Output of a DFT surrogate for possibly hypothetical materials (not simulated directly):

La3BaAlS7 (P63, #173) by ML-r²SCAN and HSE06 => largest longitudinal piezoelectric charge coefficient 36.0 pC/N
LiGaGeSe4 (I-4, #82) by ML-r²SCAN+rVV10 and r²SCAN => largest longitudinal piezoelectric charge coefficient 2.2 pC/N
Fr3NbF8 (P63mc, #186) by ML-r²SCAN => largest longitudinal piezoelectric charge coefficient 8.9 pC/N
ZnTl2SnO6 (R3) by ML-r²SCAN => largest longitudinal piezoelectric charge coefficient 9.8 pC/N
Zr16CrGeO34 (P-6m2) by ML-r²SCAN+U and HSE06 => largest longitudinal piezoelectric charge coefficient 20.1 pC/N
ZnGa4P4S (R3m) by ML-r²SCAN => largest longitudinal piezoelectric charge coefficient 0.8 pC/N
Tl2ZnCdGa4Se4S7 (Pc) by ML-r²SCAN => largest longitudinal piezoelectric charge coefficient 7.2 pC/N
BeHg3Te4 (Pmn21, #31) by ML-r²SCAN+rVV10 and r²SCAN => largest longitudinal piezoelectric charge coefficient 3.0 pC/N
Zn3Al14O24 (Cm, #8) by ML-r²SCAN => largest longitudinal piezoelectric charge coefficient 1.0 pC/N
Ca3La4O9 (R3, #146) by ML-r²SCAN and HSE06 => largest longitudinal piezoelectric charge coefficient 12.4 pC/N
CaY2Nb2O9 (Cmc21, #36) by ML-r²SCAN => largest longitudinal piezoelectric charge coefficient 15.2 pC/N
ZnAlAsSe (R3m, #160) by ML-r²SCAN => largest longitudinal piezoelectric charge coefficient 0.9 pC/N
LaSc(AsO4)2 (I-4m2) by ML-r²SCAN => largest longitudinal piezoelectric charge coefficient 3.9 pC/N
InGa2N3 (Cmc21, #36) by ML-r²SCAN => largest longitudinal piezoelectric charge coefficient 4.5 pC/N
TiBi3O9 (Cc, #9) by ML-r²SCAN+U and HSE06 => largest longitudinal piezoelectric charge coefficient 9.3 pC/N
Cu7SO2F8 (C2, #5) by ML-PBEsol+U => largest longitudinal piezoelectric charge coefficient 5.2 pC/N
LuTiInSnF10 (Cm, #8) by ML-r²SCAN+rVV10 and r²SCAN => largest longitudinal piezoelectric charge coefficient 21.2 pC/N
Al4Sb3As (I-42m, #121) by ML-r²SCAN+rVV10 and r²SCAN => largest longitudinal piezoelectric charge coefficient 1.3 pC/N
Ce3MoO6(BO3) (P63) by ML-r²SCAN => largest longitudinal piezoelectric charge coefficient 6.3 pC/N
MgFe3Cr8O16 (P-4m2, #115) by ML-r²SCAN+U and HSE06 => largest longitudinal piezoelectric charge coefficient 0.5 pC/N
Ti2Ni2GaSb (I-42d, #122) by ML-r²SCAN => largest longitudinal piezoelectric charge coefficient 2.5 pC/N
BaInAlO4 (C2, #5) by ML-r²SCAN => largest longitudinal piezoelectric charge coefficient 11.2 pC/N
Zn2In2Ga2PtS9 (I-4, #82) by ML-r²SCAN+rVV10 and r²SCAN => largest longitudinal piezoelectric charge coefficient 5.7 pC/N
SeS2 (C2, #5) by ML-r²SCAN+rVV10 and r²SCAN => largest longitudinal piezoelectric charge coefficient 52.5 pC/N